Values estimated by a neural network:

We ran ML-r2SCAN with hybrid band edges on the monolayer WS2–amorphous Ta0.7La0.3O2.2 interface (remark: a learned potential made the glass; this method failed a lab check) and found that its conduction band offset ΔE_c (positive if lower in WS2) is 1.47 eV.